Task: estimate the ML-HSE06 on a learned potential's paths result for selenium vacancy diffusion in rhombohedral Sb2Se3 (antimony(III) selenide) [#166] (ion charge: -2, path: the easiest).
Answer: migration energy 0.68 eV

Task: estimate the ML-HSE06 on a learned potential's paths result for F_i diffusion in monoclinic Ba3La(CN2)2F5 [#8] (ion charge: -1, path: the easiest).
Answer: migration energy 0.35 eV

Task: estimate the ML-r2SCAN on a learned potential's paths result for aluminum vacancy diffusion in hexagonal BaAl5 intermetallic [#191] (path: the easiest).
Answer: migration energy 0.60 eV

Q: What does ML-r2SCAN on a learned potential's paths give for As_i diffusion in orthorhombic hafnium cobalt arsenide HfCoAs [#62] (path: the easiest)?
A: The migration energy is 1.10 eV.

Q: What does ML-r2SCAN on a learned potential's paths give for S_i diffusion in tetragonal ordered Zn0.75Cd0.25S [#121] (path: the easiest)?
A: The migration energy is 0.49 eV.

Q: What does ML-r2SCAN on a learned potential's paths give for titanium vacancy diffusion in omega-phase titanium (path: the easiest)?
A: The migration energy is 0.51 eV.

Q: What does ML-HSE06 on a learned potential's paths give for Ca_i diffusion in cubic CaO (calcia) [#225] (ion charge: 2, path: the easiest)?
A: The migration energy is 0.76 eV.

Task: estimate the ML-HSE06 on a learned potential's paths result for Ru migration by the vacancy mechanism in Ru2WO6 [Pna21] (charge: 2, path: the easiest).
Answer: migration energy 2.42 eV

Task: estimate the ML-r2SCAN on a learned potential's paths result for Ir_i diffusion in orthorhombic IrAg2Zn8 intermetallic [#71] (path: the easiest).
Answer: migration energy 0.84 eV

Task: estimate the ML-HSE06 on a learned potential's paths result for oxygen vacancy diffusion in tetragonal Y2TeO6 [#136] (ion charge: -2, path: the easiest).
Answer: migration energy 1.05 eV

Task: estimate the ML-HSE06 on a learned potential's paths result for Ba_i diffusion in tetragonal BaSe2 (barium diselenide) [#140] (ion charge: 2, path: the easiest).
Answer: migration energy 0.20 eV

Task: estimate the ML-r2SCAN+rVV10 on a learned potential's paths result for calcium vacancy diffusion in rhombohedral Ca2La2CN [#166] (path: the easiest).
Answer: migration energy 0.73 eV

Task: estimate the ML-r2SCAN on a learned potential's paths result for Bi_i diffusion in tetragonal La5Rh2Bi intermetallic [#140] (path: the easiest).
Answer: migration energy 0.63 eV

Task: estimate the ML-r2SCAN on a learned potential's paths result for O migration by the vacancy mechanism in LaW2SbO9 [C2/c] (charge: -2, path: the easiest).
Answer: migration energy 0.70 eV

Task: estimate the ML-HSE06 on a learned potential's paths result for oxygen vacancy diffusion in trigonal Ra3TaAlC3O13 [#165] (ion charge: -2, path: the easiest).
Answer: migration energy 0.71 eV

Q: What does ML-r2SCAN on a learned potential's paths give for Sn_i diffusion in hexagonal ScSn3 intermetallic [#194] (path: the easiest)?
A: The migration energy is 0.09 eV.